Surrogate-model predictions

ML-predicted r2SCAN+rVV10 gives Cu(111) on Mo-ended MoB2(0001) (rhombohedral MoB2 structure) (remark: this method has passed no lab check, and failed one on pairs that react) an interfacial work of separation of 3.97 J m-2.
ML-predicted r2SCAN+rVV10 predicts that a LiGa(111) (Fd3̄m)/Na₂O(111) (Fm3̄m) junction (remark: this method failed a lab check: work of separation) has an interfacial work of separation of 0.86 J m-2.
ML-predicted r2SCAN+rVV10 gives Pm-3m Sc3InN(100) on I4/mmm Rb2HgO2(001) (remark: this method failed a lab check: work of separation) an interfacial work of separation of 0.4 J m-2.
ML-predicted r2SCAN+rVV10 predicts that a Rb₂O(110) (Fm3̄m)/Si₂CN₄(100) (Aea2) junction has an interfacial work of separation of 1.55 J m-2.
ML-predicted r2SCAN+rVV10 gives a Li(110) (Im3̄m)/IrO₂(110) (P4₂/mnm) junction an interfacial work of separation of 3.6 J m-2.
ML-predicted r2SCAN+rVV10 predicts that Pm-3m FeCo(110) on I-42d CuGaTe2(110) (remark: this method failed a lab check: work of separation) has an interfacial work of separation of 1.86 J m-2.
ML-predicted r2SCAN+rVV10 predicts that a ZrB₂(0001) (P6/mmm)/LaZn₅(0001) (P6/mmm) junction has an interfacial work of separation of 4.03 J m-2.
ML-predicted r2SCAN+rVV10 gives a Nb(110)/WSi₂(110) stack (remark: this method has passed no lab check, and failed one on pairs that react) an interfacial work of separation of 4.66 J m-2.
ML-predicted r2SCAN+rVV10 gives a V₃B₂(201) (P4/mbm)/Zr₂InN(0001) (P6₃/mmc) junction an interfacial work of separation of 4.38 J m-2.
ML-predicted r2SCAN+rVV10 predicts that a NiB(110) (Cmcm)/PtSb(101̄0) (P6₃/mmc) junction has an interfacial work of separation of 1.82 J m-2.
ML-predicted r2SCAN+rVV10 gives a ZrTe(112̄0) (P6̄m2)/ZrGe₂(010) (Cmcm) junction an interfacial work of separation of 2.31 J m-2.
ML-predicted r2SCAN+rVV10 gives Pm-3n Mo3Ge(110) on P63/mmc Ti(0001) an interfacial work of separation of 5.19 J m-2.
ML-predicted r2SCAN+rVV10 gives a BaHI(001) (P4/nmm)/LaAlO₃(011̄2) (R3̄c) junction an interfacial work of separation of 0.26 J m-2.
ML-predicted r2SCAN+rVV10 gives Pm-3m SrTl(110) on R3m ZrCl2(0001) (remark: this method failed a lab check: work of separation) an interfacial work of separation of 0.27 J m-2.
ML-predicted r2SCAN+rVV10 predicts that a MgTi₂O₅(110) (Cmcm)/Zn₂PN₃(100) (Cmc2₁) junction has an interfacial work of separation of 1.42 J m-2.
ML-predicted r2SCAN+rVV10 predicts that Pnma LaScO3(100) on P4mm PbTiO3(100) has an interfacial work of separation of 1.94 J m-2.
ML-predicted r2SCAN+rVV10 gives a Bi(0001)/HfGeO₄(001) stack (remark: this method failed a lab check: a work of adhesion's change between two substrates) an interfacial work of separation of 0.28 J m-2.
ML-predicted r2SCAN+rVV10 predicts that a RbHgF₃(110) (Pm3̄m)/Si(110) (Fd3̄m) junction has an interfacial work of separation of 2.86 J m-2.
ML-predicted r2SCAN+rVV10 gives a ThTe(110) (Pm3̄m)/LaSeF(101̄0) (P6₃/mmc) junction (remark: this method failed a lab check: work of separation) an interfacial work of separation of 1 J m-2.
ML-predicted r2SCAN+rVV10 gives a Ti₃Ge(110) (I4̄)/Lu₂WO₆(101) (P2/c) junction (remark: this method failed a lab check: work of separation) an interfacial work of separation of 2.6 J m-2.
ML-predicted r2SCAN+rVV10 predicts that a NbO(100) (Pm3̄m)/HfGe₂(010) (Cmcm) junction has an interfacial work of separation of 3.48 J m-2.
ML-predicted r2SCAN+rVV10 predicts that F-43m BN(110) on Fm-3m NaI(100) has an interfacial work of separation of 0.27 J m-2.
ML-predicted r2SCAN+rVV10 predicts that an IrGe(001) (Pnma)/PtGe₂(110) (Pnnm) junction has an interfacial work of separation of 2.24 J m-2.
ML-predicted r2SCAN+rVV10 predicts that Pbca ZnAs(010) on R-3m NaInS2(10-14) has an interfacial work of separation of 0.61 J m-2.